Does anyone have the ML-estimated band gap of LiCdP₀.₉₉As₀.₀₁ handy?
It's 1.3 eV.

Does anyone have the ML-estimated band gap of SrOHCl (space group C2/m) handy?
It's 6.9 eV.

Does anyone have the ML-estimated band gap of GaLaSeCl₄ handy?
It's 4.0 eV.

Does anyone have the ML-estimated band gap of ScNdEu₃Se₆ handy?
It's 1.6 eV.

Does anyone have the ML-estimated band gap of Mg2C0.5Si0.5 handy?
It's 1.2 eV.

Does anyone have the ML-estimated band gap of Ag2Sn3Ge2S10 handy?
It's 2.1 eV.

Does anyone have the ML-estimated band gap of CuGa₀.₂In₀.₈Se₂ handy?
It's 1.2 eV.

Does anyone have the ML-estimated band gap of CsScS0.04Se1.96O6 handy?
It's 4.9 eV.

Does anyone have the ML-estimated band gap of RbPbBr1.47Cl1.53 handy?
It's 2.4 eV.

Does anyone have the ML-estimated band gap of SmAgCs₂Cl₆ handy?
It's 4.4 eV.

Does anyone have the ML-estimated band gap of FeTeS₄ handy?
It's 1.2 eV.

Does anyone have the ML-estimated band gap of AgBa₂Ge₃ handy?
It's 0.37 eV.